Formula; Functional; Remark; Electron barrier height [eV]
Y₅Si₃(10-10) (P6₃/mcm)/HfO₂(110) (Fm-3m); ML-r²SCAN+rVV10 with HSE06 band edges; this method failed a lab check; 0.97
TiSi(001) (Pnma)/Ge₂Sb₂Te₅(0001) (P-3m1); ML-r²SCAN+rVV10 with HSE06 band edges; this method failed a lab check; -0.06
R-3m Bi(01-12) on Pnnm OsAs2(101); ML-r²SCAN+rVV10 with HSE06 band edges; this method failed a lab check; 0.80
Ni₂Si(101) (Pnma)/MgGeO₃(110) (C2/c); ML-r²SCAN+rVV10 with HSE06 band edges; this method failed a lab check; 0.59
ZrTe(10-11) (P-6m2)/Ca₃AsN(100) (Pnma); ML-r²SCAN+rVV10 with HSE06 band edges; this method failed a lab check; 0.67
I4/mmm HfH2(101) on Pm-3m BaZrO3(100), fit 3; ML-r²SCAN+rVV10 with HSE06 band edges; this method failed a lab check; 0.65
Fe₂B(101) (I4/mcm)/SiC(110) (F-43m); ML-r²SCAN+rVV10 with HSE06 band edges; this method failed a lab check; 0.62
TiAlN₂(001) (P4/mmm) [rock salt (100)]/Bi₂OS₂(001) (P4/nmm); ML-r²SCAN+rVV10 with HSE06 band edges; this method failed a lab check; -0.66